Learned estimates of DFT results for real and hypothetical materials (not simulated directly).

Calculations on Rb4GeP4Se13S (C2) (calculated at 300 K) with ML-r2SCAN+rVV10 yield a κ_lat without phonon-isotope scattering of 0.3 W/mK.

With ML-r2SCAN meta-GGA, we obtain for RuTe2 (Pa-3) an isotopically pure average lattice thermal conductivity at room temperature (r2SCAN, BTE) of 19 W/mK.

Calculations on ordered Zr0.5Hf0.5O2 (I4_1/amd) (temperature: 300) with ML-r2SCAN meta-GGA yield an isotopically pure average lattice thermal conductivity at room temperature (r2SCAN, BTE) of 7 W/mK.

Calculations on Li2CaMgCo2O6 (P21/c) (temperature: 300) with ML-r2SCAN meta-GGA yield an isotopically pure average lattice thermal conductivity at room temperature (r2SCAN, BTE) of 11 W/mK.

With ML-r2SCAN meta-GGA, we obtain for Cd3Ag6Ge3S13 (I-42m) (calculated at 300 K) a κ_lat without phonon-isotope scattering of 0.5 W/mK.

With ML-r2SCAN meta-GGA, we obtain for YSc3Se6 (P3m1) an isotopically pure average lattice thermal conductivity at room temperature (r2SCAN, BTE) of 3.1 W/mK.

With ML-r2SCAN meta-GGA, we obtain for Mg6Ge2Si (Immm) (calculated at 300 K) a κ_lat without phonon-isotope scattering of 7 W/mK.

Calculations on PbZrGeO5 (P-1) (temperature: 300) with ML-r2SCAN meta-GGA yield an isotopically pure average lattice thermal conductivity at room temperature (r2SCAN, BTE) of 1.9 W/mK.

Calculations on PdAuTeO6 (C2/c) (temperature: 300) with ML-r2SCAN meta-GGA yield an isotopically pure average lattice thermal conductivity at room temperature (r2SCAN, BTE) of 11 W/mK.

With ML-r2SCAN+U, we obtain for Fe4O3F5 (Cmcm) (calculated at 300 K) a κ_lat without phonon-isotope scattering of 7 W/mK.

With ML-r2SCAN meta-GGA, we obtain for CuZnGaTe3 (Cm) an isotopically pure average lattice thermal conductivity at room temperature (r2SCAN, BTE) of 11 W/mK.

With ML-r2SCAN meta-GGA, we obtain for Ca2Ni2Al2O9 (P-3c1) (temperature: 300) an isotopically pure average lattice thermal conductivity at room temperature (r2SCAN, BTE) of 13 W/mK.

Calculations on Ca(OH)Br (calcium hydroxide bromide) (P6_3mc) with ML-r2SCAN meta-GGA yield an isotopically pure average lattice thermal conductivity at room temperature (r2SCAN, BTE) of 2.9 W/mK.

With ML-r2SCAN+rVV10, we obtain for BiScS3 (P21/m) (temperature: 300) an isotopically pure average lattice thermal conductivity at room temperature (r2SCAN, BTE) of 3.0 W/mK.

Calculations on CsGd2F7 (Cmmm) (at 300 K) with ML-r2SCAN meta-GGA yield a κ_lat without phonon-isotope scattering of 1.6 W/mK.

Calculations on Y2Zr8O19 (P-4m2) (at 300 K) with ML-r2SCAN meta-GGA yield a κ_lat without phonon-isotope scattering of 3.1 W/mK.

With ML-r2SCAN+rVV10, we obtain for Zr23O4N28 (C2/m) an isotopically pure average lattice thermal conductivity at room temperature (r2SCAN, BTE) of 6 W/mK.

Calculations on CsAlAs2S5 (P1) (calculated at 300 K) with ML-r2SCAN meta-GGA yield a κ_lat without phonon-isotope scattering of 0.7 W/mK.

Calculations on Mg3Zn3As2P2 (P2_1/m) (calculated at 300 K) with ML-r2SCAN meta-GGA yield a κ_lat without phonon-isotope scattering of 1.5 W/mK.

Calculations on Rb2AcLaS4 (R-3m) (calculated at 300 K) with ML-r2SCAN+rVV10 yield a κ_lat without phonon-isotope scattering of 2.7 W/mK.

Calculations on ordered BaSe0.5S0.5 (I4_1/amd) with ML-r2SCAN+rVV10 yield an isotopically pure average lattice thermal conductivity at room temperature (r2SCAN, BTE) of 5 W/mK.

Calculations on BSiTaO6 (P2/m) (temperature: 300) with ML-r2SCAN meta-GGA yield an isotopically pure average lattice thermal conductivity at room temperature (r2SCAN, BTE) of 20 W/mK.

Calculations on Be2Sn9S20 (I-42m) (temperature: 300) with ML-r2SCAN meta-GGA yield an isotopically pure average lattice thermal conductivity at room temperature (r2SCAN, BTE) of 3 W/mK.

Calculations on FrLiZnTe2 (P-1) with ML-r2SCAN+rVV10 yield an isotopically pure average lattice thermal conductivity at room temperature (r2SCAN, BTE) of 0.8 W/mK.

With ML-r2SCAN+U, we obtain for Zn2FeSc3O8 (R-3m) (at 300 K) a κ_lat without phonon-isotope scattering of 15 W/mK.

Calculations on Mn2MoF7 (C222_1) (calculated at 300 K) with ML-r2SCAN+U yield a κ_lat without phonon-isotope scattering of 2.3 W/mK.

With ML-r2SCAN meta-GGA, we obtain for Ca2Ga2Se5 (Ima2) (at 300 K) a κ_lat without phonon-isotope scattering of 1.4 W/mK.

With ML-r2SCAN meta-GGA, we obtain for AgRhO2 (R-3m) (calculated at 300 K) a κ_lat without phonon-isotope scattering of 63 W/mK.

Calculations on GeAs2O(SiO4)2 (Pnma) (calculated at 300 K) with ML-r2SCAN+U yield a κ_lat without phonon-isotope scattering of 1.9 W/mK.

With ML-r2SCAN+rVV10, we obtain for Rb3AlSe3 (C2/m) (calculated at 300 K) a κ_lat without phonon-isotope scattering of 0.5 W/mK.

With ML-r2SCAN+U, we obtain for Hf2NiO5 (C2) (calculated at 300 K) a κ_lat without phonon-isotope scattering of 6 W/mK.

Calculations on Sr3Ga2N4 (P2/c) (calculated at 300 K) with ML-r2SCAN meta-GGA yield a κ_lat without phonon-isotope scattering of 3.0 W/mK.